Properties predicted by machine learning for materials that may not exist (not first-principles results)

When Cd3TeSe2 [Imm2] is calculated with ML-r2SCAN and r2SCAN+rVV10, the static dielectric constant is 10.3.
When CaRe2SnO6 [R3] is calculated with ML-DFT (r2SCAN), the static dielectric constant is 21.2.
When Fr2KMn2F7 [I4/mmm] is calculated with ML-r2SCAN+U and HSE06, the static dielectric constant is 9.3.
We ran ML-DFT (r2SCAN) on Ga4As2S9 [Pbam] and found that its static dielectric constant is 11.3.